# Predictions of a model fitted to DFT (not calculations)

crystal & method & remark & φ$_{Bn}$ [eV] \\
\hline
VH$_2$(111) (Fm-3m) contact on Mg$_3$Nb$_6$O$_{11}$(0001) (P-3m1) & ML-r²SCAN+rVV10 with HSE06 band edges & this method failed a lab check & 0.74 \\